Surrogate-model predictions for real and hypothetical materials (not first-principles results).

Y3ScSi4Ni7 [Pmmm, #47] by ML-r2SCAN -> resistivity ρ at 300 K 35.3 μΩ cm
DyRuSi [Pnma] by ML-r2SCAN -> resistivity ρ at 300 K 74 μΩ cm
Cs3Te4Bi4 [C2/m, #12] by ML-PBEsol -> resistivity ρ at 300 K 171 μΩ cm
HoRe4As2 [P42/mnm, #136] by ML-r2SCAN -> resistivity ρ at 300 K 71 μΩ cm
Ni3In7 [Im-3m, #229] by ML-r2SCAN -> resistivity ρ at 300 K 11.7 μΩ cm
Co6AlGe [Fm-3m, #225] by ML-r2SCAN -> resistivity ρ at 300 K 21.2 μΩ cm
V2N [Pnnm, #58] by ML-PBEsol with spin–orbit coupling -> resistivity ρ at 300 K 28.4 μΩ cm
Y5Sc16Bi12Sb6 [Cmcm, #63] by ML-r2SCAN -> resistivity ρ at 300 K 76 μΩ cm
AlZnGe6Pt4Rh2 [Cmc21, #36] by ML-r2SCAN -> resistivity ρ at 300 K 39.1 μΩ cm
Sr3Pd3PtPb2 [I4mm, #107] by ML-PBEsol with spin–orbit coupling -> resistivity ρ at 300 K 41.0 μΩ cm
NbRuPtGa [I-4m2, #119] by ML-PBEsol -> resistivity ρ at 300 K 34.1 μΩ cm
CsCl-type ErMg by ML-r2SCAN -> resistivity ρ at 300 K 32.3 μΩ cm
CaZn2Be2Ge2 [P-3m1, #164] by ML-r2SCAN -> resistivity ρ at 300 K 21.7 μΩ cm
ZnPd [Pm-3m] by ML-PBEsol -> resistivity ρ at 300 K 3.86 μΩ cm
DyPd2Ge2 [P-62m, #189] by ML-r2SCAN -> resistivity ρ at 300 K 29.2 μΩ cm
Ge2CN [R-3m] by ML-r2SCAN -> resistivity ρ at 300 K 15.2 μΩ cm